Estimates, from a fitted model

# ML-estimated lattice constant a [Å]; ML-estimated Debye θ [K]
Sm6Fe(SnS7)2 [P63, no. 173] | 10.3, 268
BSbO4 [P3121, no. 152] | 4.86, 480
Sr2TmNbO6 [Fm-3m, no. 225] | 7.1, 450
Li2KYF6 [Fm-3m, no. 225] | 7.3, 415
Ti2NiRu [Pm-3m, no. 221] | 3.21, 378
HfF [R-3m] | 3.64, 274
Na3BiTe3 [P213] | 9.8, 154
Sb2Te2.51Se0.49 [R-3m] | 4.20, 171